Machine-learning estimates, not calculations

We ran ML-predicted HSE06 hybrid DFT on a germanium–chromium defect pair (Ge_{Zn}–Crᵢ) in zinc selenide (ZnSe) and found that its complex binding energy for (Ge_{Zn}–Crᵢ)⁺¹ formed from Ge_{Zn}⁰ + Crᵢ⁺¹ (positive = bound) is 0.58 eV.
We ran ML-predicted HSE06 hybrid DFT on a scandium–manganese defect pair (Sc_{Si}–Mnᵢ) in sinoite (Si₂N₂O) and found that its complex binding energy for neutral pair from neutral constituents (positive = bound) is 4.23 eV.
When a beryllium–zinc defect pair (BeGe–ZnGe) in Ge is calculated with estimated HSE06 hybrid DFT (remark: shallow levels aren't counted), the (-2/-3) level relative to the valence band maximum is 0.41 eV.
We ran ML-estimated r2SCAN meta-GGA on interstitial vanadium diffusion in zircon-type ZrSiO₄ in I4₁/amd (q = +5) and found that its migration barrier is 0.91 eV.
We ran surrogate HSE06 hybrid DFT on an oxygen–nitrogen defect pair (O_{C}–Nᵢ) in zinc-blende SiC and found that its complex binding energy for (O_{C}–Nᵢ)⁺¹ formed from O_{C}⁺² + Nᵢ⁻¹ (positive = bound) is 2.8 eV.
When a sulfur–carbon defect pair (S_{O}–Cᵢ) in baddeleyite-type HfO₂ is calculated with ML-predicted HSE06 hybrid DFT (remark: shallow levels aren't counted), the (-2/-3) level relative to the valence band maximum is 5.31 eV.
When Mn on Al's site next to Sc on Al's site in wurtzite AlN in P63mc is calculated with ML-HSE06 hybrid DFT, the complex binding energy for (Mn_{Al}–Sc_{Al})⁺² formed from Mn_{Al}⁺² + Sc_{Al}⁰ (positive = bound) is 0.04 eV.
We ran ML-HSE06 hybrid DFT on a chlorine–zirconium defect pair (ClAs–ZrGa) in gallium arsenide (GaAs) (remark: shallow levels aren't counted) and found that its (0/-1) level's depth below the conduction band minimum is 0.08 eV.
We ran ML-estimated HSE06 hybrid DFT on Fe on W's site next to In on W's site in 2H-WS2 in P63/mmc and found that its complex binding energy for (Fe_{W}–In_{W})⁻² formed from Fe_{W}⁰ + In_{W}⁻² (positive = bound) is -0.02 eV.
When Zr migration by the vacancy mechanism in ZnO in P63mc (wurtzite, on Zn's site, paired with a vacancy of Zn, charge 0) is calculated with ML-r2SCAN meta-GGA, the migration barrier is 1.41 eV.
When Ga on Be's site next to Hf on Be's site in wurtzite BeO in P63mc is calculated with ML-predicted HSE06 hybrid DFT (remark: shallow levels aren't counted), the (+3/+1) level relative to the valence band maximum is 5.33 eV.
When La on In's site next to O on In's site in bixbyite In2O3 in Ia-3 is calculated with estimated HSE06 hybrid DFT (remark: shallow levels aren't counted), the (0/-1) level relative to the valence band maximum is 2.25 eV.
We ran surrogate HSE06 hybrid DFT on a nickel–antimony defect pair (NiMo–SbMo) in 2H-MoS₂ in P6₃/mmc (remark: shallow levels aren't counted) and found that its (-2/-3) level relative to the valence band maximum is 1.42 eV.
We ran surrogate HSE06 hybrid DFT on a silver–silicon defect pair (AgCd–SiTe) in cadmium telluride (CdTe) (remark: shallow levels aren't counted) and found that its (+2/+1) level relative to the valence band maximum is 0.02 eV.
When Ta migration by the interstitial mechanism in Al2O3 in C2/m (θ-phase, charge +2) is calculated with ML-HSE06 hybrid DFT, the migration barrier is 1.15 eV.
When Zr migration by the interstitial mechanism in ZnTe in F-43m (zinc-blende, charge +2) is calculated with ML-r2SCAN meta-GGA, the migration barrier is 1.53 eV.